Approximate values from a learned model for possibly hypothetical materials (not simulated directly)

When monoclinic RbUTe2Cl in P21/m is calculated with ML-r2SCAN+rVV10, the average electron effective mass is 8.7 m₀. When tetragonal CuGaGeS4 in I-4 is calculated with ML-r2SCAN+rVV10, the effective hole mass is 1.44 m₀. When monoclinic CdAgP2AuSe6 in Cm is calculated with ML-r²SCAN, the effective hole mass is 0.92 m₀. When rhombohedral ordered SiTe0.75S2.25As in R-3 (temperature: 300) is calculated with ML-r2SCAN+rVV10, the direction-averaged phonon thermal conductivity of the isotopically pure crystal at 300 K from the Boltzmann transport equation with r2SCAN is 1.21 W m-1 K-1.